Crystal; Space group; System; Functional; Remark; Result
Zr5Ge3(0001) [P63/mcm]/FeS2(100) [Pa-3] junction; -; -; ML-r²SCAN+rVV10; this method failed a lab check; ideal work of separation 2.96 J m-2
Li2CaSiGe4S10; I-42m; -; ML-r²SCAN+rVV10; -; shear elastic modulus 14.7 GPa
Ni4Cu3; Cmmm; -; ML-r2SCAN; -; bare plasma frequency ωpl 5.69 eV
GaY3S6; R3; sulfur antisite on the gallium site (S_Ga); ML-HSE06; further charges may be stable; (0/+) level relative to the valence band maximum 1.02 eV
Fe(111) [Im-3m]/Co2AlSi2(0001) [P-3m1] junction; -; -; ML-r²SCAN+rVV10; this method failed a lab check; ideal work of separation 3.91 J m-2
amorphous ZrO2/PtW interface, interfacial oxygen 4.5 nm⁻²; -; -; ML-r2SCAN; a learned potential made the glass; unrelaxed work of adhesion 3.12 J m-2
Cd2TeS; P-4m2; T = 300 K; ML-r²SCAN+rVV10; -; monoisotopic lattice thermal conductivity 4.0 W m-1 K-1
Nb3As; Pm-3n; Nb/As site exchange, charge: 0; ML-r2SCAN; -; swap energy ΔE_swap for two nearby atoms 2.49 eV